Machine-learning estimates, not calculations

ML-HSE06 gives W replacing a Zr atom beside a C_O substitution in baddeleyite (ZrO2) a reaction energy gain for C_O(+4) + W_Zr(+2) → C_O–W_Zr(+6) of -0.52 eV.

estimated HSE06 gives the C_P-Co_i pair in zinc-blende InP an energy released by the reaction C_P(-1) + Co_i(+2) → C_P–Co_i(+1) of 0.96 eV.

surrogate HSE06 predicts that interstitial O adjacent to K substituting for Hf in monoclinic HfO2 has an energy lowering upon pairing, K_Hf(-3) + O_i(-2) → K_Hf–O_i(-5) of -0.35 eV.

ML-predicted HSE06 gives Ge in place of one Ga atom next to a Cu_i interstitial in zinc-blende GaAs a charge-conserving binding energy for Ge_Ga(+1) + Cu_i(+1) → Ge_Ga–Cu_i(+2) of -0.27 eV.

surrogate r2SCAN predicts that As migration by the interstitial mechanism in SnO [P4/nmm] (tetragonal, charge -1) has a migration energy of 0.96 eV.

ML-estimated HSE06 gives a nearest-neighbor pair of a V_O vacancy and lutetium substituting for gallium in β-Ga2O3 a binding energy of the complex formed via Lu_Ga(0) + v_O(0) → Lu_Ga–v_O(0) of -0.11 eV.

ML-predicted HSE06 gives vacancy-mediated chlorine diffusion in Y2O3 [Ia-3] (bixbyite, on O's site, paired with a vacancy of O, charge +1) a kinetic barrier to long-range diffusion of 2.79 eV.

ML-predicted HSE06 predicts that a complex of sulfur in place of one nitrogen atom and interstitial potassium in wurtzite AlN [P63mc] (remark: shallow levels aren't counted) has a +1/0 level, VBM-referenced of 4.8 eV.

ML-r2SCAN predicts that interstitial iron diffusion in ZnSe [F-43m] (zinc-blende, charge +1) has a kinetic barrier to long-range diffusion of 0.37 eV.

surrogate HSE06 gives N hopping via vacancies in CdTe [F-43m] (zinc-blende, on Te's site, paired with a vacancy of Te, charge -1) a rate-limiting migration barrier of 1.94 eV.

surrogate HSE06 gives Cl on C's site next to interstitial Na in 4H-SiC a binding energy with pair and constituents neutral of 1.47 eV.

ML-HSE06 predicts that Mn occupying one B site immediately neighbouring Ba substituting for B in hexagonal BN has a binding energy of the complex formed via Ba_B(-1) + Mn_B(-1) → Ba_B–Mn_B(-2) of -0.25 eV.

ML-estimated HSE06 predicts that the Te-on-As substitution and substitutional P on the Al site side by side in zinc-blende AlAs has a fixed-charge binding energy (q = +1) of 0.68 eV.

estimated HSE06 predicts that I substituting for O as a nearest neighbour of Li at an interstitial site in orthorhombic Si2N2O has a binding energy (positive if they attract) (between neutral defects) of 3.23 eV.

ML-HSE06 predicts that Be occupying one In site directly beside C substituting for In in bixbyite In2O3 (remark: shallow levels aren't counted) has a (+1/0) level measured from the valence band maximum of 1.25 eV.

ML-r2SCAN gives mobile interstitial Mg [0] in HfZrO4 [Pc] (ordered ferroelectric) an energy barrier for diffusion (excluding formation) of 1.6 eV.

ML-HSE06 gives the Y_Ga substitutional defect directly beside a single Si atom replacing Ga in zinc-blende GaP an energy lowering upon pairing, Si_Ga(+1) + Y_Ga(0) → Si_Ga–Y_Ga(+1) of 0.11 eV.

ML-estimated HSE06 gives Br substituting for N in the first coordination shell of Ti at a site normally held by Si in β-Si3N4 a binding energy (positive if they attract) (between neutral defects) of 1.55 eV.

ML-estimated HSE06 predicts that the Ge_Si-I_O pair in α-quartz SiO2 has a binding energy (positive if they attract) (Ge_Si(0) + I_O(+1) → Ge_Si–I_O(+1)) of 0.47 eV.

ML-HSE06 predicts that Sc on Ca's site next to interstitial Be in fluorite CaF2 has a binding energy (positive if they attract) (Sc_Ca(+1) + Be_i(+2) → Sc_Ca–Be_i(+3)) of -0.71 eV.

ML-estimated HSE predicts that a pair made of a vanadium interstitial and a lithium interstitial in diamond-cubic Ge has a binding energy (positive if they attract) (between neutral defects) of 0.51 eV.

ML-predicted HSE06 predicts that the Ag_Ga-Li_Ga complex in wurtzite GaN [P63mc] has a reaction energy gain for Ag_Ga(0) + Li_Ga(0) → Ag_Ga–Li_Ga(0) of 1.19 eV.

estimated HSE06 gives a Ga_Al substitution next to a Mn_La substitution in rhombohedral LaAlO3 (remark: shallow levels aren't counted) a 0/-1 level relative to the VBM of 2.08 eV.

ML-estimated HSE06 predicts that the +1 state of Lu on interstitial sites in hafnon, HfSiO4 has a migration barrier of 0.43 eV.

ML-estimated HSE06 gives the In_Zn-P_O complex in wurtzite ZnO a binding energy associated with In_Zn(+1) + P_O(0) → In_Zn–P_O(+1) of 0.19 eV.

ML-predicted r2SCAN gives vacancy-mediated Ni_Al (V_Al partner), q = -2 in θ-Al2O3 an energy barrier for diffusion (excluding formation) of 2.82 eV.

ML-predicted HSE06 predicts that the nearest-neighbour configuration of the O_i defect and Ag occupying one In site in InGaZnO4 [P2/m] (an ordered alloy) (remark: shallow levels aren't counted) has a 0/-1 thermodynamic level (from VBM) of 1.06 eV.

ML-predicted HSE06 gives the Nb-on-In substitution adjacent to P at a site normally held by As in CuAu-I ordered InGaAs2 [P-4m2] (an ordered alloy) a binding energy (positive if they attract) (Nb_In(0) + P_As(0) → Nb_In–P_As(0)) of 0.13 eV.

ML-predicted HSE06 predicts that the N-on-O substitution with the Be_Sc substitutional defect as its nearest neighbour in bixbyite Sc2O3 (remark: shallow levels aren't counted) has a thermodynamic charge transition level (-1/-2) from the valence band of 2.8 eV.

ML-predicted HSE06 predicts that Sb substituting for Sn next to interstitial Cr in rutile SnO2 has a pair binding energy at total charge +1 of 0.15 eV.

estimated HSE06 gives the Na_i defect with Cl at an interstitial site as its nearest neighbour in diamond cubic Si [Fd-3m] a complex binding energy for total charge +2 of -0.06 eV.

surrogate HSE06 gives a complex of a titanium atom occupying a magnesium site and a Co_i interstitial in rock-salt MgO a binding energy (positive if they attract) (Ti_Mg(+2) + Co_i(+1) → Ti_Mg–Co_i(+3)) of -0.7 eV.